Rough figures, taken from calculations and perturbed at random.

Based on approximate r2SCAN (VASP, relaxed), the shift of the electron barrier for B for Si in the film (site 8, with 7 Ti and 1 Si as neighbours) at a contact of amorphous Ti0.50Si0.50 on Si, sample 1 is estimated at 0.0 eV.
For the Ga-doped a-Ti$_{0.33}$(Si,Ge)0.67/Si$_{0.5}$Ge$_{0.5}$ interface (sample 3, dopant on Si site 2 in layer 1, coordination 1 Ti + 3 Ge + 1 Si), the approximate r2SCAN (VASP, relaxed) shift of the electron barrier is about 0.37 eV.
For B substituting for Si in plane 4 (site 1, 4 Si neighbors) at the a-Ti$_{0.50}$Si$_{0.50}$/Si interface, sample 5, we find the approximate r2SCAN (Ansatz, on VASP's structure, k points: 4) shift of the electron barrier to be 0.60 eV.
The entry for sample 3 of silicon contacted by amorphous Ti$_{0.50}$Si$_{0.50}$ with the Si atom at site 4 of plane 1 (adjacent to 4 Ti and 4 Si) replaced by Ga records the approximate HSE06 (Ansatz, unrelaxed) shift of the electron barrier as about 0.2 eV.
The approximate HSE06+SOC value of the shift of the electron barrier for Ga substituting for Si in plane 3 (site 4, 4 Si neighbors) at the a-Ti$_{0.50}$Si$_{0.50}$/Si interface, sample 14 is about 0.4 eV.
When C for Ge in the film (site 1, with 4 Ge as neighbours) at a contact of amorphous Ni0.50Ge0.50 on Ge, sample 1 is treated with approximate r2SCAN (VASP, relaxed), the shift of the electron barrier is -0.2 eV.
The approximate r2SCAN (VASP, unrelaxed, k points: 4) shift of the electron barrier for Se for Si in plane 4 (site 1, with 1 Ge and 3 Si as neighbours) at a contact of amorphous Ti0.33(Si,Ge)0.67 on Si0.5Ge0.5, sample 4 is about -0.46 eV.
Q: What is the approximate HSE06+SOC shift of the electron barrier for As for Si in the film (site 11, with 4 Ti and 3 Si as neighbours) at a contact of amorphous Ti0.50Si0.50 on Si, wide sample 5? A: about 0.09 eV.
Approximate r2SCAN (Ansatz, unrelaxed) shift of the electron barrier for a substitutional gallium impurity at the a-Ti$_{0.33}$(Si,Ge)0.67-on-Si$_{0.5}$Ge$_{0.5}$ contact (sample 2, atomic plane 1, Si site 1, first shell of 2 Ge and 2 Si): about 0.2 eV.
Applied to P for Si in plane 2 (site 2, with 2 Ge and 2 Si as neighbours) at a contact of amorphous Ti0.50(Si,Ge)0.50 on Si0.5Ge0.5, sample 12, approximate r2SCAN (Ansatz, on VASP's structure) gives the shift of the electron barrier as -0.6 eV.
If approximate r2SCAN (VASP, unrelaxed, k points: 4, spin orbit: False) is used for Sb substituting for Si in plane 1 (site 1, 4 Si neighbors) at the a-Pt$_{0.50}$Si$_{0.50}$/Si interface, sample 1, the resulting shift of the electron barrier is -0.4 eV.
Density functional theory with approximate HSE06+SOC puts the shift of the electron barrier for the S impurity occupying Si site 1 in layer 1 of an amorphous Ti$_{0.50}$(Si,Ge)0.50 contact to Si$_{0.5}$Ge$_{0.5}$ (1 Ge and 3 Si neighbors, wide sample 6) at about -0.4 eV.
Turning to the P_Si defect with 4 Ti and 3 Si in its coordination shell at site 6 in plane 1 of the Si/a-Ti$_{0.50}$Si$_{0.50}$ junction (wide sample 4), the approximate r2SCAN (VASP, relaxed, k points: 3) shift of the electron barrier amounts to about 0.01 eV.
Within approximate r2SCAN (VASP, relaxed), the shift of the electron barrier for S for Ge in the film (site 10, with 6 Ti and 1 Ge as neighbours) at a contact of amorphous Ti0.50(Si,Ge)0.50 on Si0.5Ge0.5, wide sample 3 comes to about -0.05 eV.
Result for the Si$_{0.5}$Ge$_{0.5}$/amorphous Ti$_{0.50}$(Si,Ge)0.50 contact (sample 3) with Ge replaced by P at site 4 of layer 1 (nearest neighbours: 2 Ti, 4 Ge), approximate r2SCAN (VASP, relaxed) level, shift of the electron barrier: -0.15 eV.
The table lists the approximate HSE06 (VASP, unrelaxed, k points: 2) shift of the electron barrier for the Ga-doped a-Ti$_{0.62}$(Si,Ge)0.38/Si$_{0.5}$Ge$_{0.5}$ interface (sample 3, dopant on Si site 1 in layer 1, coordination 3 Ti + 2 Ge + 1 Si) as about 0.05 eV.
In the case of the Se-on-Ge defect in atomic layer 5 (site 8, next to 1 Ge and 3 Si atoms) of the Si$_{0.5}$Ge$_{0.5}$/amorphous Ti$_{0.50}$(Si,Ge)0.50 junction, wide sample 3, the shift of the electron barrier from approximate r2SCAN (VASP, relaxed, k points: 3) is about -0.74 eV.
